Estimated by a model fitted to DFT

According to ML-estimated hybrid DFT (HSE06), a Li atom occupying a Hf lattice site next to a Li atom occupying a Hf lattice site (Li_Hf–Li_Hf) in m-HfO2 has a complex binding energy (neutral defects, isolated defects minus complex) of 1.27 eV.